Calculated results with some random noise added

formula  symmetry  system  theory  remark  result
monoclinic HfO2  No. 14  Y substitutional on Hf complexed with a Lu substitutional on Hf (YHf–LuHf)  approximate HSE  the host may rearrange around Lu_Hf–Y_Hf(+2); the host may rearrange around Y_Hf(+1)  pair binding energy (positive = bound) for Fermi level at the host's own trapped hole's level 0.98 eV
4H-CSi  No. 186  C-site vacancy complexed with a Cl substitutional on C (VC–ClC)  approximate HSE  Cl_C–v_C(0) has rearranged away from the named sites  pair binding energy (positive = bound) for Cl(C)^{0} + V(C)^{0} → (Cl(C)-V(C))^{0} 3.32 eV